Estimated by a model fitted to DFT

Formula & Theory & Remark & Work of separation [J m-2] \\
\hline
cubic GaSb (111)B on cubic CdSe (111)A & estimated r²SCAN+rVV10 & - & 1.39 \\
tetragonal ZrH$_2$ (101) on orthorhombic RuSb$_2$ (010) & estimated r²SCAN+rVV10 & this method failed a lab check: work of separation & 1.58 \\
tetragonal ZrO$_2$ (101) on α-CdP$_2$ (100) & estimated r²SCAN+rVV10 & - & 0.59 \\
cubic HfW$_2$ (111) on hexagonal PrBr$_3$ (11$\bar{2}$0) & estimated r²SCAN+rVV10 & this method failed a lab check: work of separation & 1.06 \\
L21 Co$_2$MnSn (100) on rhombohedral BaTiO$_3$ (11$\bar{2}$0) & estimated r²SCAN+rVV10 & this method failed a lab check: work of separation & 1.7 \\
Fm-3m Co2MnSn(100) on Pm-3m SrZrO3(110) & estimated r²SCAN+rVV10 & this method failed a lab check: work of separation & 1.8 \\
perovskite KMgH$_3$ (110) on mullite-type Bi$_2$Al$_4$O$_9$ (010) & estimated r²SCAN+rVV10 & - & 0.58 \\
cubic Ge (100) on rhombohedral Ca$_2$AsI (10$\bar{1}$4) & estimated r²SCAN+rVV10 & - & 0.96 \\
WC-type ZrTe (10$\bar{1}$1) on tetragonal Sr$_4$As$_2$O (001) & estimated r²SCAN+rVV10 & this method failed a lab check: work of separation & 1.3 \\
Rh (111) on top of B-ended Ta$_2$B (001) & estimated r²SCAN+rVV10 & this method has passed no lab check, and failed one on pairs that react & 5.31 \\
orthorhombic ZrPtGe (001) on CrB-type TaB (010) & estimated r²SCAN+rVV10 & - & 4.48 \\
hexagonal Zn (0001) on α-Al (111) & estimated r²SCAN+rVV10 & - & 1.42 \\
marcasite-type CuSe$_2$ (101) on orthorhombic NiSi (111) & estimated r²SCAN+rVV10 & - & 1.75 \\
orthorhombic Nb$_2$B$_3$ (010) on cubic LaAlO$_3$ (110) & estimated r²SCAN+rVV10 & this method failed a lab check: work of separation & 2.11 \\
orthorhombic IrGe (011) on fcc Pt (100) & estimated r²SCAN+rVV10 & - & 3.51 \\
tetragonal Mo$_3$B$_2$ (201) on cubic VH$_2$ (110) & estimated r²SCAN+rVV10 & - & 3.71 \\
tetragonal TiAl (101) on hexagonal Na$_3$P (10$\bar{1}$0) & estimated r²SCAN+rVV10 & this method failed a lab check: work of separation & 1.13 \\
orthorhombic Nb$_2$B$_3$ (010) on monoclinic ScTaO$_4$ (010) & estimated r²SCAN+rVV10 & this method failed a lab check: work of separation & 1.85 \\
Fm-3m ZrC(100) on P63/mmc Mo2GaC(10-12) & estimated r²SCAN+rVV10 & - & 2.02 \\
Pnnm PtGe2(010) on Fm-3m VN(100) & estimated r²SCAN+rVV10 & - & 1.63 \\
D8m V$_5$Si$_3$ (100) on cubic ScAuSn (100) & estimated r²SCAN+rVV10 & this method failed a lab check: work of separation & 2.65 \\
Pm-3m VTc(111) on Pm-3m LuPd(110) & estimated r²SCAN+rVV10 & - & 3.31 \\
Al (001) on top of SrSnO$_3$ (001) & estimated r²SCAN+rVV10 & this method failed a lab check: a work of adhesion's change between two substrates & 2.47 \\
P63/mmc Ta2GaC(0001) on Pm-3m CsPbF3(110) & estimated r²SCAN+rVV10 & this method failed a lab check: work of separation & 1.44 \\